Neural-network predictions for possibly hypothetical materials (not calculations).

With ML-r²SCAN+rVV10 with HSE06 band edges, we obtain for Pm-3m CoGa(110) on Ibam Ba2ZnSb2(110) (remark: this method failed a lab check) a hole Schottky barrier of 0.17 eV. With ML-r²SCAN+rVV10 with HSE06 band edges, we obtain for C2/c Pd5B2(11-1) on Cmc21 Sr2Nb2O7(010) (remark: this method failed a lab check) a hole Schottky barrier of 3.88 eV. With ML-r²SCAN+rVV10 with HSE06 band edges, we obtain for I41/amd Sn(100) on I-42d CuGaS2(101) (remark: this method failed a lab check) a hole Schottky barrier of 0.98 eV. Calculations on the D03 LaMg3(100)/monoclinic AlNbO4(001) interface with ML-r²SCAN+rVV10 with HSE06 band edges (remark: this method failed a lab check) yield a hole Schottky barrier of 4.84 eV. Calculations on the fcc Pt(100)/SiO2(100) [P4_2/mnm] interface with ML-r²SCAN+rVV10 with HSE06 band edges (remark: this method failed a lab check) yield a hole Schottky barrier of 4.60 eV. With ML-r²SCAN+rVV10 with HSE06 band edges, we obtain for the trigonal Sb2Te(0001)/cubic BaSnO3(100) interface, coincidence cell 3 (remark: this method failed a lab check) a hole Schottky barrier of 2.17 eV. With ML-r²SCAN+rVV10 with HSE06 band edges, we obtain for the monoclinic MoO2(010)/A-type Nd2O3(0001) interface (remark: this method failed a lab check; 4f levels left out) a hole Schottky barrier of 2.35 eV. With ML-r²SCAN+rVV10 with HSE06 band edges, we obtain for the hexagonal Hf(10-11)/trigonal HfS2(0001) interface (remark: this method failed a lab check) a hole Schottky barrier of 1.63 eV. Calculations on the D0a TaNi3(001)/orthorhombic YAlO3(001) interface with ML-r²SCAN+rVV10 with HSE06 band edges (remark: this method failed a lab check) yield a hole Schottky barrier of 4.02 eV. With ML-r²SCAN+rVV10 with HSE06 band edges, we obtain for the bcc Nb(100)/rhombohedral MgPdF6(01-12) interface (remark: this method failed a lab check) a hole Schottky barrier of 3.42 eV. With ML-r²SCAN+rVV10 with HSE06 band edges, we obtain for the cubic FeCo(110)/cubic MgS(100) interface (remark: this method failed a lab check) a hole Schottky barrier of 2.95 eV. Calculations on the MAX-phase Ti2AlN(0001)/orthorhombic Ag2BaSnSe4(001) interface with ML-r²SCAN+rVV10 with HSE06 band edges (remark: this method failed a lab check) yield a hole Schottky barrier of 0.04 eV. With ML-r²SCAN+rVV10 with HSE06 band edges, we obtain for the cubic Cu3Au(111)/palmierite-type Ba3V2O8(0001) interface (remark: this method failed a lab check) a hole Schottky barrier of 2.73 eV. Calculations on the orthorhombic W2C(101)/wurtz-stannite Cu2HgSiS4(010) interface with ML-r²SCAN+rVV10 with HSE06 band edges (remark: this method failed a lab check) yield a hole Schottky barrier of 0.89 eV. Calculations on the cubic RuAl(111)/rhombohedral BaSnF6(11-20) interface with ML-r²SCAN+rVV10 with HSE06 band edges (remark: this method failed a lab check) yield a hole Schottky barrier of 6.86 eV. With ML-r²SCAN+rVV10 with HSE06 band edges, we obtain for Pm-3m CoAl(111) on F-43m GaP(110) (remark: this method failed a lab check) a hole Schottky barrier of 1.04 eV. With ML-r²SCAN+rVV10 with HSE06 band edges, we obtain for the bcc Ta(110)/orthorhombic PbBr2(001) interface (remark: this method failed a lab check) a hole Schottky barrier of 2.89 eV. With ML-r²SCAN+rVV10 with HSE06 band edges, we obtain for the hexagonal Zn(0001)/orthorhombic Zn2SnO4(001) [spinel (100)] interface (remark: this method failed a lab check) a hole Schottky barrier of 2.70 eV. With ML-r²SCAN+rVV10 with HSE06 band edges, we obtain for the tetragonal WB(001)/monoclinic HfSe3(001) interface (remark: this method failed a lab check) a hole Schottky barrier of 0.70 eV. Calculations on the tetragonal Ta3B2(100)/cubic ScAuSn(110) interface with ML-r²SCAN+rVV10 with HSE06 band edges (remark: this method failed a lab check) yield a hole Schottky barrier of -0.16 eV. Calculations on the fcc Cu(110)/perovskite YScO3(110) interface with ML-r²SCAN+rVV10 with HSE06 band edges (remark: this method failed a lab check) yield a hole Schottky barrier of 3.47 eV. With ML-r²SCAN+rVV10 with HSE06 band edges, we obtain for Fm-3m Cu(111) on P2/c LuTaO4(11-1) (remark: this method failed a lab check) a hole Schottky barrier of 4.09 eV. With ML-r²SCAN+rVV10 with HSE06 band edges, we obtain for the rock-salt NdS(100)/orthorhombic BiVO4(010) interface (remark: this method failed a lab check; 4f levels left out) a hole Schottky barrier of 3.15 eV. With ML-r²SCAN+rVV10 with HSE06 band edges, we obtain for the tetragonal NbAs(101)/tetragonal SrTiN2(001) interface (remark: this method failed a lab check) a hole Schottky barrier of 1.46 eV.